# A fitted model's guesses for possibly hypothetical materials (not first-principles results)

With ML-r2SCAN meta-GGA, we obtain for AuIr on amorphous HfSiO<sub>4</sub> (remark: a learned potential made the glass; this method failed a lab check) an effective workfunction Φ<sub>eff</sub> of 5.1 eV.
Calculations on the ErZn<sub>12</sub>/GaN (0001) metal-semiconductor junction with ML-r²SCAN with HSE06 band edges (remark: this method failed a lab check; 4f levels left out) yield a Φ<sub>Bn</sub> of 1.2 eV.
With ML-r2SCAN meta-GGA, we obtain for MnGe (P213) a predicted band gap of 0.0 eV.
Calculations on the titanium vanadium platinum selenide Ti<sub>3</sub>V<sub>2</sub>PtSe<sub>6</sub> (Pmm2, orthorhombic) with ML-r²SCAN+rVV10 yield a predicted band gap of 0.0 eV.
With ML-r²SCAN+U, we obtain for Mg<sub>37</sub>MnNiAgO<sub>40</sub> (P-1, triclinic) (evaluated at temperature T = 300 K) a κ<sub>lat</sub> without phonon-isotope scattering of 16 W/m·K.
With ML-DFT (PBEsol), we obtain for a (10-10) slab of Li<sub>3</sub>Rh<sub>2</sub>Mn<sub>13</sub> intermetallic (P-6m2, hexagonal) a surface energy of 2.3 J m⁻².
Calculations on InSb (100) with a TiS<sub>3</sub> (001) overlayer with ML-r²SCAN+rVV10 (remark: this method failed a lab check) yield a work of interfacial separation of 0.3 J m⁻².
With ML-r2SCAN meta-GGA, we obtain for the (10-14) surface of AlZrN2 (R-3m) a work function Φ of 2.1 eV.
With ML-r2SCAN meta-GGA, we obtain for Mg<sub>8</sub>Pd<sub>2</sub>Ag intermetallic (C2/m, monoclinic) a heat of formation of -0.3 eV atom⁻¹.
Calculations on a (110) slab of ScZrIrAg intermetallic (F-43m, cubic) with ML-r2SCAN meta-GGA yield a work function Φ of 3.8 eV.
Calculations on the niobium palladium telluride NbPdTe<sub>2</sub> (P2<sub>1</sub>/c, monoclinic) with ML-r²SCAN+rVV10 yield a shear elastic modulus of 20 GPa.
Calculations on Fm-3m Al(100) on Fm-3m RbCl(110) with ML-r²SCAN+rVV10 with HSE06 band edges (remark: this method failed a lab check) yield a Φ<sub>Bn</sub> of 2.4 eV.
Calculations on a-Hf<sub>64</sub>Ti<sub>31</sub>Se<sub>5</sub> with ML-r²SCAN with HSE06's shift (remark: a learned potential made the glass; this method failed a lab check) yield a predicted Tauc-plot optical bandgap of 2.7 eV.
With ML-r2SCAN meta-GGA, we obtain for the yttrium silver silicide YAg<sub>2</sub>Si<sub>2</sub> (I4/mmm, tetragonal) a bulk modulus B of 106 GPa.
Calculations on a-As<sub>54</sub>Te<sub>27</sub>Ge<sub>19</sub> with ML-r2SCAN meta-GGA (remark: a learned potential made the glass) yield a static dielectric constant ε<sub>0</sub> of 20.
Calculations on a (001) slab of PtZn<sub>8</sub>Ga<sub>2</sub> intermetallic (C2/m, monoclinic) with ML-RPBE yield a *CH<sub>3</sub> adsorption energy ΔE from RPBE of 1.0 eV.
Calculations on a ZnCdSe (18.75% Zn)/InAsP (68.75% P) heterostructure, coherently strained to (001)-oriented InP with ML-HSE06 + spin-orbit coupling (remark: this method failed a lab check) yield a conduction-band edge of InAs<sub>0.3125</sub>P<sub>0.6875</sub> above that of Zn<sub>0.1875</sub>Cd<sub>0.8125</sub>Se of 0.1 eV.
With ML-r²SCAN+rVV10, we obtain for the TiAl-ended Ti<sub>3</sub>AlC (001)/Au (111) interface (remark: this method failed a lab check) a work of separation (WoS) of 3.2 J m⁻².
With ML-r2SCAN meta-GGA, we obtain for a (110) slab of HfRh<sub>2</sub>Be intermetallic (Fm-3m, cubic) a work function Φ of 4.3 eV.
Calculations on Ba6Sr2Cd2In2Ni (Amm2) with ML-r2SCAN meta-GGA yield a predicted band gap of 0.0 eV.
With ML-r2SCAN meta-GGA, we obtain for Pb<sub>14</sub>SnBi intermetallic (P4/mmm, tetragonal) a bulk modulus B of 43 GPa.
With ML-r2SCAN meta-GGA, we obtain for Ba<sub>4</sub>SrGaAl<sub>5</sub> intermetallic (Pmc2<sub>1</sub>, orthorhombic) a heat of formation of -0.3 eV atom⁻¹.
Calculations on the OsB<sub>2</sub> (110)/Au (001) interface with ML-r²SCAN+rVV10 (remark: this method failed a lab check) yield a work of separation (WoS) of 2.7 J m⁻².
Calculations on In<sub>2</sub>HgSiSeS<sub>3</sub> (Cm, monoclinic) with ML-r²SCANh yield a heat of formation of -0.5 eV atom⁻¹.